Machine-learning estimates, not calculations

According to estimated HSE06, a Ti_Hf substitution beside Be substituting for Hf in baddeleyite-type HfO2 has a binding energy for Be_Hf(0) + Ti_Hf(0) → Be_Hf–Ti_Hf(0) of 0.44 eV.

According to ML-predicted HSE06, the Lu_Hf-Mg_Hf pair in Hf0.5Zr0.5O2 in hafnia's polar orthorhombic form, with Hf and Zr in alternate (001) planes has a complex binding energy, Lu_Hf(-1) + Mg_Hf(-2) → Lu_Hf–Mg_Hf(-3) of -0.26 eV.

At the ML-estimated HSE06 level, As at a Si site next to substitutional N on the Si sublattice in SiGe, ordered as zinc blende (the real alloy is random) shows a binding energy (positive if they attract) (between neutral defects) of 0.9 eV.

At the ML-estimated HSE06 level, a nearest-neighbor pair of a Ta_Ga substitution and a C atom occupying an As site in zinc-blende GaAs (F-43m) (remark: shallow levels aren't counted) shows a (0/-1) level measured from the valence band maximum of 1.24 eV.